ML-r²SCAN predicts that MgInBa (space group Imma, no. 74) has a luminous transmittance T_lum for a 10 nm thin film of 30.5 %.

ML-r²SCAN+rVV10 shifted to the HSE06 gap predicts that C12H38CuN16O12 (space group P-1, no. 2) has an ideal solar cell efficiency η (thickness L = 0.5 μm, direct absorption) of 0.0 %.

ML-r²SCAN+rVV10 gives ZrAuBa2Se5 (space group Cmc21, no. 36) a ρλ product along the least favorable axis of 382 ×10⁻¹⁶ Ω m².

ML-r²SCAN predicts that Ba2Pt5W4 (space group Fmmm) has an average imaginary part of the interband relative permittivity (800–2500 nm) of 32.9.

ML-r²SCAN predicts that Ga2CoZr6 (space group P-62m, no. 189) has an average imaginary part of the interband relative permittivity (800–2500 nm) of 33.6.

ML-r²SCAN gives PdK2Br4Cl2 (space group C2/m, no. 12) a bandgap (r2SCAN, SOC not included) of 0.74 eV.

ML-r²SCAN+SOC predicts that C16H16HgBr2O8S2 (space group P-1) has a conduction band spin-splitting energy of 0.0 meV.

ML-r²SCAN+rVV10 shifted to the HSE06 gap gives TiCs2O3 (space group Cmcm, no. 63) a refractive index at 589 nm of 1.88.